Estimated by a model fitted to DFT

ML-estimated r²SCAN+rVV10 predicts that a tetragonal Zr5Te4(110)/tetragonal Sr2ZnN2(001) stack (remark: this method failed a lab check: work of separation) has an interface separation energy of 1.2 J/m².